Surrogate-model predictions

{"formula": "I4/mmm Gd2BiO2(001) on P-6m2 ZrTe(11-20)", "xc": "estimated r2SCAN+rVV10", "work of separation [J/m²]": 1.79}
{"formula": "P4/nmm ZrS(001) on P6/mmm ZrB2(11-20)", "xc": "estimated r2SCAN+rVV10", "work of separation [J/m²]": 2.4}
{"formula": "P-31m PbSb2O6(10-12) on R-3m CaCN2(01-12)", "xc": "estimated r2SCAN+rVV10", "work of separation [J/m²]": 1.05}
{"formula": "film of Fm-3m VH2(111) on Fm-3m KH(110)", "xc": "estimated r2SCAN+rVV10", "remark": "this method failed a lab check: work of separation", "work of separation [J/m²]": 0.39}
{"formula": "film of Pm-3m NdZn(100) on P4_2/n Ag4SiO4(101)", "xc": "estimated r2SCAN+rVV10", "remark": "this method failed a lab check: work of separation", "work of separation [J/m²]": 3.4}
{"formula": "P-6m2 LiPd(0001) on Pm-3n Mo3Ge(100)", "xc": "estimated r2SCAN+rVV10", "work of separation [J/m²]": 3.2}
{"formula": "C2/m TaSb2(10-1) on I4/mcm RbN3(100)", "xc": "estimated r2SCAN+rVV10", "remark": "this method failed a lab check: work of separation", "work of separation [J/m²]": 0.25}
{"formula": "film of Pm-3m ScPd3(100) on I-42m Cu2HgGeS4(001)", "xc": "estimated r2SCAN+rVV10", "remark": "this method failed a lab check: work of separation", "work of separation [J/m²]": 2.34}
{"formula": "film of P6_3/mcm Y5Ge3(0001) on R-3m KLaTe2(01-12)", "xc": "estimated r2SCAN+rVV10", "remark": "this method failed a lab check: work of separation", "work of separation [J/m²]": 1.09}
{"formula": "film of P-3m1 Co2AlSi2(11-20) on P-4m2 CdZnTe2(001) [zincblende (100)]", "xc": "estimated r2SCAN+rVV10", "remark": "this method failed a lab check: work of separation", "work of separation [J/m²]": 0.91}
{"formula": "Pm-3m TmAu(111) on P63/mmc Ti(0001)", "xc": "estimated r2SCAN+rVV10", "work of separation [J/m²]": 3}
{"formula": "film of Fm-3m Rh2P(110) on Pnma NaMgF3(010)", "xc": "estimated r2SCAN+rVV10", "remark": "this method failed a lab check: work of separation", "work of separation [J/m²]": 0.5}